Surrogate-model predictions

Calculations on the F-I pair (F_i–I_O) in baddeleyite-type HfO2 with surrogate DFT-HSE06 (remark: shallow levels aren't counted) yield a (0/2-) transition level above the valence band of 5.24 eV.
Calculations on the H-F pair (H_i–F_As) in cubic BAs with ML-estimated DFT-HSE06 (remark: shallow levels aren't counted) yield a (0/-) acceptor level below the conduction band of 0.48 eV.
With ML-predicted DFT-HSE06, we obtain for the Fe-As pair (FeAl–AsN) in w-AlN an association energy (neutral pair from neutral constituents, energy cost of separating the pair) of 0.54 eV.
Calculations on Cd on In's site next to Si on In's site in bixbyite In2O3 [Ia-3] with estimated DFT-HSE06 yield an association energy ((Cd_In-Si_In)^{+} formed from Cd_In^{0} + Si_In^{+}, energy cost of separating the pair) of 0.63 eV.